# Surrogate-model predictions for known or invented materials (not calculations)

When Cs2 Mo1 S3 in P-1 is calculated with ML-r²SCAN+rVV10, the predicted electronic band gap is 0.61 eV.

We ran ML-r2SCAN on Al12 B1 Ni3 Pd12 Zn8 in Pm-3 and found that its predicted electronic band gap is 0.00 eV.

We ran ML-r2SCAN on Ge3 S6 Sn1 in P21 and found that its hole mass is 1.32 m0.

We ran ML-r2SCAN on Al3 Hf2 Mo14 Nb28 Zr1 in P3m1 and found that its predicted electronic band gap is 0.00 eV.

When Hg1 Ni2 Y6(010) surface in Immm is calculated with ML-r2SCAN, the surface energy per unit area is 1.10 J/m2.

When Na3HSe in Pm-3m (temperature: 300) is calculated with ML-r2SCAN, the r2SCAN-BTE orientationally averaged lattice thermal conductivity at 300 K in the isotopically pure limit is 1.84 W m-1 K-1.

When BaNiO3 (barium nickel trioxide) in P21/c is calculated with ML-r2SCAN, the electronic contribution to the dielectric constant is 5.83.

When Al31 As31 Cd1 Po1(01-11) surface in R3m (from the bulk band edges) is calculated with ML-HSE06, the ionisation energy is 5.51 eV.